Estimates, from a fitted model

Columns: ML-estimated lattice contribution to the thermal conductivity [W/(m K)]; ML-estimated formation enthalpy [eV/atom]
IPtTe 4.2 -0.27
YbCd2Sb0.8Bi1.2 1.4 -0.44
Bi2NiTe 1.8 -0.17
Nb0.43Sb0.43CrO 5.4 -1.46
K2CdGe2Se6 0.63 -0.77
Bi2PdZr6 [P-62m, #189] 5.5 -0.56
Sr0.846Pd0.094Fe4Sb12.08 1.6 -0.18
In3GeSbTe7 0.60 -0.29
KSi3As3 4.1 -0.34
Ga2Mg5Sb6 2.0 -0.31
Al0.92Zr2Sb3Ga0.08 4.7 -0.73
Ca2ZnSb2 [P63/mmc] 1.3 -0.85
In4Co3As3Se18 1.7 -0.32
Ce0.95Dy0.05RuFeAl10 2.9 -0.40
B12Si7Sr 23 -0.23
BiGeTe3 0.73 -0.18